Source of all values: a machine-learned model estimating the named method's output, not calculations or measurements. Some random noise has been added.

This section concerns an interface between IrO2 (rutile type) and Si(110) containing Bi on a host lattice site (remark: an idealized interface), whose segregation energy (dopant energy at the best interface site minus that inside the semiconductor) in ML-r2SCAN is -1.3 eV.
Applied to Nb on SiGe(100) with Sb occupying one Si site at the interface (remark: an idealized interface), ML-r2SCAN gives the segregation energy per dopant atom as -1.00 eV.
Entry for As substituting for Si at the Mo2C/SiGe(100) interface (remark: an idealized interface): ML-r2SCAN interfacial segregation energy (energy at the preferred interface site, taking the semiconductor interior as zero) = about -0.9 eV.
Q: What is the ML-r2SCAN dopant segregation energy (best interface site relative to the semiconductor interior, negative if the interface is preferred) for an interface between a-Al2O3 and Si(100) containing a single O interstitial (remark: an idealized interface; a learned potential made the glass)? A: -0.4 eV.
[ML-r2SCAN] The dopant segregation energy (positive if the dopant prefers the semiconductor interior to every interface site) for B at an interstitial site located at the SiGe(100)/LuSi (CrB type) boundary (remark: an idealized interface) is -2.83 eV.
In the case of the a-HfO2/Ge(100) heterointerface hosting one Cl atom in an interstitial position (remark: an idealized interface; a learned potential made the glass), the segregation energy (final minus initial energy as the dopant leaves the semiconductor interior for the best interface site) from ML-r2SCAN is -3.7 eV.
The entry for the Mg/SiGe(100) heterointerface hosting the Se-on-Si substitution (remark: an idealized interface) records the ML-r2SCAN segregation energy (dopant energy at the best interface site minus that inside the semiconductor) as -4.6 eV.
The short answer is that the ML-r2SCAN interfacial segregation energy for a single Ag interstitial at the boundary between Si(110) and a film of Sn (white tin) (remark: an idealized interface) is -2.61 eV.
Here the dopant segregation energy (positive if the dopant prefers the semiconductor interior to every interface site) for a substitutional As atom at the interface between Ag and Ge(100) (remark: an idealized interface) is given by ML-r2SCAN as -1.48 eV.
ML-r2SCAN segregation energy (negative when the best interface site is more stable than a site inside the semiconductor) for a single N atom replacing Si sitting between the WSi2 (MoSi2 type) film and the SiGe(100) surface (remark: an idealized interface): about -1.3 eV.
For the Se_Si substitutional defect at the buried interface of HfRh3-covered Si(110) (remark: an idealized interface), the ML-r2SCAN dopant segregation energy is -3.1 eV.
Going by ML-r2SCAN, the minimum segregation energy (interface minus semiconductor interior, at the most favourable site) for interstitial Nb located at the Si(100)/Bi (arsenic type) boundary (remark: an idealized interface) should be -0.31 eV.
Note on Au at an interstitial site at the interface that Si(111) forms with NiGa (remark: an idealized interface): interface segregation energy (lowest-energy interface site minus semiconductor bulk site) with ML-r2SCAN is -2.15 eV.
The ML-r2SCAN best-site segregation energy (interface minus semiconductor interior) for the O_i defect at the interface that Si(100) forms with Pt3Sn (relaxed from COD 1523555) (remark: an idealized interface) is about -1.1 eV.
For reference, the ML-r2SCAN solute segregation energy (energy with the dopant at its preferred interface site less that with it in the semiconductor) for interstitial Na located at the Si(100)/HfGe boundary (remark: an idealized interface) is -2.3 eV.
If you need the segregation energy (final minus initial energy as the dopant leaves the semiconductor interior for the best interface site) for Fe at an interstitial site located at the Si(110)/GdSi (FeB type) boundary (remark: an idealized interface), ML-r2SCAN gives -2.56 eV.
The entry for Bi substituting for Si at the Si(110) face beneath a layer of RhO2 (remark: an idealized interface) records the ML-r2SCAN best-site segregation energy (interface minus semiconductor interior) as -2.5 eV.
As for one Li atom in an interstitial position where VIr meets Si(111) (remark: an idealized interface), the segregation energy with ML-r2SCAN comes out at -0.97 eV.
